Surrogate-model predictions

monoclinic ZrO2, complex of Be at a Zr site and interstitial Cl / surrogate HSE06 (remark: shallow levels aren't counted) / thermodynamic +2/+1 level above the valence band: 0.49 eV
monoclinic HfO2 [P21/c], complex of a single Li interstitial and the Cu_i defect at nearest-neighbour separation / ML-predicted HSE06 / binding energy of the +2 complex: 0.01 eV
diamond cubic Si, extra Cr atom between lattice sites and a single Cr interstitial side by side / surrogate HSE06 / binding energy associated with Cr_i(+1) + Cr_i(+1) → Cr_i–Cr_i(+2): 0.21 eV
diamond, Al-on-C substitution in the first coordination shell of the F_i defect / surrogate HSE06 / complex binding energy for total charge -1: 1.35 eV
zinc-blende SiGe [F-43m], As occupying one Si site next to an extra Ni atom between lattice sites, an ordered alloy / surrogate HSE06 (remark: shallow levels aren't counted) / +1/0 level relative to the VBM: 1.02 eV
α-quartz SiO2, Sb on the Si sublattice and substitutional Zr on the Si site on neighbouring sites / estimated HSE06 / fixed-charge binding energy (q = -1): 0.58 eV
wurtzite ZnO, complex of interstitial Co and a Zn atom at an interstitial site / ML-estimated HSE06 / neutral-state association energy: -0.32 eV
rutile GeO2 [P42/mnm], Na on Ge's site next to Se on O's site / surrogate HSE06 / equilibrium binding energy at the conduction band's bottom: 0.45 eV
c-BAs, Al in place of one B atom next to Hf replacing a B atom / estimated HSE06 / binding energy, neutral complex from neutral partners: 0.01 eV
AlAs, Si in interstitial configuration in the 0 charge state, zinc-blende / estimated r2SCAN / long-range migration barrier: 0.87 eV
MgO [Fm-3m], Sc_Mg-Y_Mg complex / ML-predicted HSE06 / binding energy of the complex formed via Sc_Mg(0) + Y_Mg(0) + e⁻ → Sc_Mg–Y_Mg(-1): 0.72 eV
Ir [Fm-3m], Ba_Ir–V_Ir complex, fcc / ML-r2SCAN / rate-limiting migration barrier: 2.9 eV
α-Al2O3, first-neighbour pair formed by substitutional Fe on the Al site and the V_O defect / ML-estimated HSE06 (remark: shallow levels aren't counted) / ε(+3/+2) referenced to the valence band edge: 0.15 eV
Hf0.5Zr0.5O2 in hafnia's polar orthorhombic form, with Hf and Zr in alternate (001) planes, barium at a zirconium site next to scandium in place of one hafnium atom / ML-predicted HSE06 (remark: shallow levels aren't counted) / energy of the 0/-1 transition above the valence band top: 1.01 eV
4H-SiC, Ni on the Si site paired with a Si vacancy, q = +1 / ML-predicted r2SCAN / diffusion barrier: 4.53 eV
rhombohedral LaAlO3, Ta_Al-V_La pair / ML-predicted HSE06 / binding energy of the neutral pair: 9.12 eV